Surrogate-model predictions

We ran surrogate r²SCAN+rVV10 on P-6m2 WC(10-10) on Fm-3m KF(100) (remark: this method failed a lab check: work of separation) and found that its work of separation is 0.34 J/m².
We ran surrogate r²SCAN+rVV10 on Sb$_{2}$Te$_{2}$Se(0001) with a hexagonal MoTe$_{2}$(0001) overlayer and found that its work of separation is 0.26 J/m².
We ran surrogate r²SCAN+rVV10 on hexagonal YSi$_{2}$(11$\bar{2}$0) with a FeAl$_{6}$(111) overlayer and found that its work of separation is 1.67 J/m².
When BaO(100) with a Fe$_{3}$Si(110) overlayer is calculated with surrogate r²SCAN+rVV10 (remark: this method failed a lab check: work of separation), the work of separation is 1.27 J/m².
When MgWO$_{4}$(010) with a Cs$_{2}$P$_{3}$(001) overlayer is calculated with surrogate r²SCAN+rVV10, the work of separation is 0.25 J/m².
When Pb$_{3}$O$_{4}$(100) with a WC(10$\bar{1}$0) overlayer is calculated with surrogate r²SCAN+rVV10 (remark: this method failed a lab check: work of separation), the work of separation is 1.58 J/m².
When Mg(0001) with a β-Co(100) overlayer is calculated with surrogate r²SCAN+rVV10, the work of separation is 2.73 J/m².
We ran surrogate r²SCAN+rVV10 on InF$_{3}$(10$\bar{1}$4) with a polar orthorhombic ZrO$_{2}$(110) overlayer and found that its work of separation is 2.86 J/m².
We ran surrogate r²SCAN+rVV10 on TaC(100) with a MgAg(111) overlayer and found that its work of separation is 1.66 J/m².
When InSe(0001) (P$\bar{6}$m2) with a CoAl(100) overlayer is calculated with surrogate r²SCAN+rVV10 (remark: this method failed a lab check: work of separation), the work of separation is 2.08 J/m².
We ran surrogate r²SCAN+rVV10 on P63/mmc AuSn(0001) on Cmcm La3TaO7(110) (remark: this method failed a lab check: work of separation) and found that its work of separation is 0.99 J/m².
When Cu$_{3}$TaS$_{4}$(100) with a Rb$_{2}$PtC$_{2}$(10$\bar{1}$0) overlayer is calculated with surrogate r²SCAN+rVV10, the work of separation is 0.83 J/m².
When P63/mmc Ho(10-10) on Cmc21 Si2N2O(100) is calculated with surrogate r²SCAN+rVV10 (remark: this method failed a lab check: work of separation), the work of separation is 3.78 J/m².
When Pnma IrGe(001) on Fm-3m PbSe(100) is calculated with surrogate r²SCAN+rVV10 (remark: this method failed a lab check: work of separation), the work of separation is 1 J/m².
When Ca$_{3}$V$_{2}$O$_{8}$(100) with a Bi$_{2}$O$_{2}$Te(112) overlayer is calculated with surrogate r²SCAN+rVV10, the work of separation is 1.18 J/m².
When Re(0001) on a TiC(001) (rock salt structure) substrate is calculated with surrogate r²SCAN+rVV10 (remark: this method has passed no lab check, and failed one on pairs that react), the work of separation is 3.98 J/m².